Estimates from a network trained on simulations for known or invented materials (not calculations).

crystal  method  remark  result
melt-quenched amorphous La₂O₃–SrO (62.6 mol% La₂O₃, 37.4 mol% SrO)  ML-r2SCAN with HSE06's shift  a learned potential made the glass; this method failed a lab check  predicted Tauc-plot optical bandgap 4.64 eV
R3̄ CrI₃(0001)/F4̄3m GaAs(110)  ML-r2SCAN+rVV10  this method failed a lab check  ideal work of separation (W_sep) 0.21 J/m2
Fm-3m NaCl(100) on P63/mmc SrIn2P2(0001)  ML-r2SCAN+rVV10 with HSE06 band edges  -  valence-band edge of NaCl above that of SrIn₂P₂ -4.29 eV
amorphous Ge48As18Se34  ML-r2SCAN+rVV10  a learned potential made the glass  E 38.2 GPa